Approximate values: calculated results with some random noise added.

In the case of Mg(Hf) in HfO₂ (Pca2₁) (remark: the host may rearrange around Mg_Hf(0)), the transition level below conduction band (0/-2) from approximate DFT-HSE06 is 5.05 eV.
At the approximate DFT-HSE06 level, the segregation energy (from the interior of GaAs) for substitutional Bi on the As site at the Al₀.₂₅Ga₀.₇₅As/GaAs(001) interface (1.56×10¹⁴ per cm²) is about -0.1 eV.
With approximate DFT-r2SCAN, the transition level above valence band (+2/0) for S on As's site next to Sn on Ga's site in zinc-blende GaAs (F-43m) is 0.48 eV.
The value we adopt for the approximate DFT-r2SCAN segregation energy (from the interior of Si) of Cu in an interfacial interstitial site of the Si₀.₇₅Ge₀.₂₅/Si(001) heterostructure (1.69×10¹⁴ per cm²) (remark: the alloy is an ordered stand-in) is about 0.0 eV.
Within approximate DFT-r2SCAN, the binding energy (positive if they attract) (S_O(0) + Ti_Hf(0) → S_O–Ti_Hf(0)) for S on O's site next to Ti on Hf's site in monoclinic HfO2 (P21/c) comes to about 0.74 eV.
As for the Hᵢ–F(O) center in polar orthorhombic HfO₂ (Pca2₁), the transition level above valence band (0/-2) with approximate PBE0 comes out at about 5.6 eV.
What does approximate DFT-r2SCAN give for the segregation energy at the deepest site of Nb in hcp Co at 850 K? -0.12 eV.
